Estimated by a model fitted to DFT

bixbyite Sc2O3, W_Sc substitutional defect and Na occupying one Sc site on neighbouring sites by ML-predicted HSE06 => binding energy of the +2 complex 1.07 eV
α-Al2O3 in R-3c, Fe substituting for Al adjacent to one Li atom in place of a host Al atom by estimated HSE06 => association energy for Fe_Al(+1) + Li_Al(+1) → Fe_Al–Li_Al(+2) 0.37 eV
3C-SiC, S on C's site next to interstitial Na by ML-predicted HSE06 => binding energy evaluated at mid-gap -0.99 eV
monoclinic HfO2, Ag atom occupying a Hf site next to In on the Hf site by ML-predicted HSE06 => binding energy (positive if they attract) (Ag_Hf(-1) + In_Hf(-1) → Ag_Hf–In_Hf(-2)) 0.2 eV
rutile SnO2 in P42/mnm, complex of B replacing a Sn atom and Na at a Sn site by ML-HSE06 => fixed-charge binding energy for B_Sn(0) + Na_Sn(+1) → B_Sn–Na_Sn(+1) 1.92 eV
β-Ga2O3, nearest-neighbour pair of an extra Fe atom between lattice sites and Mg occupying one Ga site by ML-HSE06 => binding energy evaluated at the conduction band's bottom 0.25 eV
CuAu-I ordered InGaAs2 in P-4m2, one La atom in place of a host Ga atom and the La-on-Ga substitution side by side, an ordered alloy by ML-estimated HSE06 => binding energy with pair and constituents neutral -0.13 eV
bulk hexagonal BN, single O atom replacing N adjacent to F on the N sublattice by surrogate HSE06 => energy gain upon F_N(0) + O_N(0) → F_N–O_N(0) 1.39 eV
litharge-type SnO, Lu atom at an interstitial site, q = +3 by surrogate r2SCAN => migration barrier 1.1 eV
bixbyite Y2O3, complex of a W atom occupying an Y site and an Y atom occupying an O site by ML-HSE06 => fixed-charge binding energy (q = -1) 2.38 eV
bulk 2H-MoS2, 1NN complex of Si occupying one Mo site with a single As atom replacing S by ML-predicted HSE06 => binding energy (positive if they attract) (As_S(-1) + Si_Mo(-1) → As_S–Si_Mo(-2)) -0.08 eV
WS2, diffusing Cr interstitials in the 0 charge state, bulk 2H by estimated HSE06 => activation energy for migration 0.93 eV
fcc Rh, As_Rh-V_Rh pair by ML-estimated r2SCAN => diffusion barrier 1.39 eV
bixbyite In2O3, first-neighbour pair formed by a single Ta atom replacing In and one H atom in an interstitial position by estimated HSE06 => fixed-charge binding energy for Ta_In(+2) + H_i(+1) → Ta_In–H_i(+3) -0.59 eV
diamond-cubic Ge in Fd-3m, As_Ge-K_i complex by ML-predicted HSE06 => complex binding energy with E_F at mid-gap -0.27 eV
wurtzite BeO in P63mc, B_Be-Ga_Be pair by estimated HSE06 (remark: shallow levels aren't counted) => -4/-5 level, VBM-referenced 9.36 eV